Predictions of a model fitted to DFT for real and hypothetical materials (not calculations).

Calculations on Ba₂AgBi in No. 225 with ML-DFT (r2SCAN) yield an estimated band gap of 0.33 eV.

With ML-DFT (r2SCAN), we obtain for Ti₂Ni₂Rh₂GaAs in No. 81 an estimated band gap of 0.00 eV.

With ML-DFT (r2SCAN), we obtain for LaNb₄O₆ in No. 123 an estimated band gap of 0.00 eV.

With ML-DFT (r2SCAN), we obtain for ReIrBe₂ in No. 225 an estimated band gap of 0.00 eV.

With ML-optB86b-vdW, we obtain for Mg₂CdIn₆As₄Se₆ in No. 2 an estimated band gap of 0.27 eV.

With ML-r2SCAN+rVV10, we obtain for Ca2NbZnP14Pd2 in C2/c an estimated band gap of 0.00 eV.

Calculations on CsTl₂LiCl₄ in No. 63 with ML-r2SCAN+rVV10 yield an estimated band gap of 3.49 eV.

With ML-DFT (r2SCAN), we obtain for LaMg3In4 in P4/mmm an estimated band gap of 0.00 eV.